Surrogate-model predictions

Formula  Space group  System  Functional  Remark  Result
α-Al2O3  -  Ni on the Al sublattice and F substituting for O on neighbouring sites  estimated HSE06  -  charge-conserving binding energy for F_O(+1) + Ni_Al(-1) → F_O–Ni_Al(0) 0.94 eV
C  Fd-3m  vacancy-mediated Bi diffusion, diamond-cubic, on C's site, paired with a vacancy of C, charge -2  ML-HSE06  -  migration barrier 9.89 eV
ZrSiO4  I41/amd  nearest-neighbour pair of one N atom in place of a host O atom and Sn on the Zr sublattice  surrogate HSE06  shallow levels aren't counted  +3/+2 thermodynamic level (from VBM) 1.1 eV
crystalline InGaZnO4, with Ga and Zn ordered in rows  -  La at a site normally held by Zn and the Ga vacancy on neighbouring sites  surrogate HSE06  -  binding energy of the pair in charge state +1 0.93 eV
2H-WSe2  -  H interstitial and a single Na atom replacing W side by side  surrogate HSE06  -  defect-pair binding energy for Na_W(-2) + H_i(+1) → Na_W–H_i(-1) 1.46 eV
monoclinic ZrO2  -  Nb on Zr's site next to S on O's site  estimated HSE06  -  binding energy for Nb_Zr(0) + S_O(0) → Nb_Zr–S_O(0) 0.31 eV
CaF2  Fm-3m  complex of Be occupying one Ca site and Mo substituting for Ca at nearest-neighbour separation  ML-predicted HSE06  -  binding energy (positive if they attract) (Be_Ca(0) + Mo_Ca(+2) → Be_Ca–Mo_Ca(+2)) 0.53 eV
wurtzite GaN  P63mc  In on Ga's site next to interstitial C  surrogate HSE06  -  binding energy of the complex formed via In_Ga(0) + C_i(-1) → In_Ga–C_i(-1) 0.07 eV
cubic Sc2O3  Ia-3  nearest-neighbour configuration of interstitial Ni and one Cu atom in place of a host Sc atom  ML-estimated HSE06  shallow levels aren't counted  ε(0/-1) referenced to the valence band edge 2.99 eV
ZnO  P63mc  mobile interstitial Ru in the +4 charge state, wurtzite  ML-estimated r2SCAN  -  energy barrier for diffusion (excluding formation) 1.53 eV
zinc-blende SiGe  -  B at a Si site paired with S at a Si site, an ordered alloy  surrogate HSE06  shallow levels aren't counted  transition level above valence band (0/-1) 0.98 eV
HfO2  P21/c  W(i)(+6), monoclinic  ML-estimated r2SCAN  -  migration energy 2.54 eV
zinc-blende GaP  -  N_P–V_P pair in the +1 charge state  surrogate r2SCAN  -  activation energy for migration 2.73 eV
β-Ga2O3  C2/m  C on the O site next to Nb at a Ga site  surrogate HSE06  shallow levels aren't counted  thermodynamic +2/+1 level above the valence band 2.57 eV
Si-I  -  nearest-neighbour configuration of one Ge atom in place of a host Si atom and the Pt_Si substitutional defect  surrogate HSE06  -  fixed-charge binding energy for Ge_Si(0) + Pt_Si(+1) → Ge_Si–Pt_Si(+1) 0.06 eV
BN  -  Bi(i)(+1), hexagonal  estimated HSE06  -  migration barrier 0.27 eV
rock-salt MgO  -  Lu_Mg-V_Mg pair  ML-estimated HSE06  -  binding energy for all-neutral constituents 6.5 eV
SiO2  -  +1 state of F on interstitial sites, α-quartz  ML-estimated r2SCAN  -  kinetic barrier to long-range diffusion 1.12 eV
2H-MoS2  P63/mmc  Ca on Mo's site next to Ga on Mo's site  ML-estimated HSE06  -  binding energy of the complex formed via Ca_Mo(-2) + Ga_Mo(-1) → Ca_Mo–Ga_Mo(-3) -0.04 eV
β-Si3N4  -  Te at a site normally held by N in the first coordination shell of C substituting for Si  ML-predicted HSE06  -  charge-neutral pair binding energy 3.67 eV
zinc-blende GaAs  -  Ta substituting for Ga and a single Mg atom replacing Ga on neighbouring sites  ML-estimated HSE06  shallow levels aren't counted  (0/-1) level measured from the valence band maximum 1.22 eV
zinc-blende BAs  -  S on As's site next to Sn on B's site  ML-HSE06  shallow levels aren't counted  transition level above valence band (+2/0) 0.88 eV
TiC  Fm-3m  Sr hopping via vacancies, rock-salt, on Ti's site, paired with a vacancy of Ti  estimated r2SCAN  -  hopping barrier for long-range diffusion 5.07 eV
4H-SiC  -  Al on the Si site paired with an Al_Si substitution  surrogate HSE06  -  binding energy for all-neutral constituents 0.23 eV
bixbyite In2O3  -  Al on In's site next to Sr on In's site  estimated HSE06  -  binding energy (Fermi level at the host's own trapped hole's level) 0.42 eV
2H-WS2  P63/mmc  nearest-neighbour configuration of an interstitial S atom and Zr on the W sublattice  ML-HSE06  -  Fermi-level-dependent binding energy at the valence band's top 0.75 eV
diamond-cubic Ge  -  Al on Ge's site next to Nb on Ge's site  estimated HSE06  -  binding energy (positive if they attract) (Al_Ge(-1) + Nb_Ge(+1) → Al_Ge–Nb_Ge(0)) 0.43 eV
ZnSe  F-43m  F migration by the vacancy mechanism, zinc-blende, on Se's site, paired with a vacancy of Se, charge +3  ML-r2SCAN  -  migration energy 1.51 eV
BeO  -  Se_O + V_O complex, q = 0, wurtzite  estimated r2SCAN  -  migration barrier 5.77 eV
wurtzite AlN  -  Se on N's site next to Y on Al's site  estimated HSE06  shallow levels aren't counted  ε(0/-1) − E_V 5.55 eV
rhombohedral LaAlO3  -  complex of Cu on the Al site and Li on the Al site  ML-predicted HSE06  -  pair binding energy (Cu_Al(0) + Li_Al(+1) → Cu_Al–Li_Al(+1)) 0.54 eV
tetragonal SrTiO3  -  complex of Ag in place of one Ti atom and Nb in place of one Sr atom  surrogate HSE06  shallow levels aren't counted  +2/0 thermodynamic level below the CBM 2.23 eV